Surrogate-model predictions

The H_i-Li_i complex in silicon was studied in ML-estimated HSE06 (remark: shallow levels aren't counted), where its transition level above valence band (+2/0) equals 0.09 eV.
The As_O-V_Hf pair in monoclinic HfO2 was studied in estimated HSE06 (remark: shallow levels aren't counted), where its +1/-1 level relative to the VBM equals 2.83 eV.
Within ML-predicted HSE06, substitutional Zr on the Ga sublattice paired with an extra, interstitial Fe atom in β-Ga2O3 (C2/m) (remark: shallow levels aren't counted) is found to have a thermodynamic +3/+2 level above the valence band of 1.72 eV.
The nearest-neighbour pair of one Y atom in place of a host Al atom and N occupying one Al site in wurtzite AlN was studied in surrogate HSE06 (remark: shallow levels aren't counted), where its ε(-2/-3) referenced to the valence band edge equals 4.56 eV.
The Ta_Al-Ta_Al complex in θ-Al2O3 was studied in ML-HSE06 (remark: shallow levels aren't counted), where its +3/+2 level, VBM-referenced equals 3.18 eV.
Within ML-HSE06, the first-neighbour pair formed by F at an interstitial site and an interstitial F atom in cubic BN (remark: shallow levels aren't counted) is found to have a position of the +2/+1 level above the VBM of 0.28 eV.
Within surrogate HSE06, a nearest-neighbor pair of a K interstitial and a missing O atom in monoclinic ZrO2 (remark: shallow levels aren't counted) is found to have a transition level above valence band (0/-1) of 5.03 eV.
Within ML-estimated HSE06, the nearest-neighbour configuration of Fe at a site normally held by C and the Sb-on-C substitution in 4H-SiC (remark: shallow levels aren't counted) is found to have a ε(+2/+1) referenced to the valence band edge of 1 eV.
Y in place of one Si atom beside a S_O substitution in alpha-quartz SiO2 (P3221) was studied in ML-estimated HSE06 (remark: shallow levels aren't counted), where its transition level above valence band (+3/+2) equals 0.68 eV.